Estimated by a model fitted to DFT

When interstitial Ni carrying total charge +1 in MoS2 (P63/mmc) (bulk 2H) is calculated with ML-estimated r2SCAN, the migration energy is 0.74 eV.
We ran ML-predicted HSE06 on silicon in place of one oxygen atom beside gallium replacing a zirconium atom in monoclinic ZrO2 (P21/c) (remark: shallow levels aren't counted) and found that its E(+1/-1) − E_VBM is 3.37 eV.
When Ca on In's site next to interstitial O in bixbyite In2O3 is calculated with ML-predicted HSE06 (remark: shallow levels aren't counted), the +2/+1 thermodynamic level (from VBM) is 0.18 eV.
When As on N's site next to Ti on Al's site in wurtzite AlN is calculated with estimated HSE06, the complex binding energy for total charge -1 is 0.68 eV.
We ran ML-estimated HSE06 on As on O's site next to Re on Si's site in α-quartz SiO2 (remark: shallow levels aren't counted) and found that its +2/+1 thermodynamic level (from VBM) is 2.01 eV.
We ran ML-estimated HSE06 on Hf on Ga's site next to Li on Ga's site in wurtzite GaN and found that its reaction energy gain for Hf_Ga(+1) + Li_Ga(0) → Hf_Ga–Li_Ga(+1) is 0.29 eV.
When a single K interstitial next to one Al atom in place of a host Si atom in zircon-type HfSiO4 is calculated with ML-estimated HSE06, the complex binding energy, Al_Si(0) + K_i(+1) → Al_Si–K_i(+1) is 0.37 eV.
We ran ML-estimated HSE06 on Al substituting for Ti next to a C interstitial in anatase TiO2 and found that its binding energy (attraction positive) for Al_Ti(-1) + C_i(+1) → Al_Ti–C_i(0) is 0.54 eV.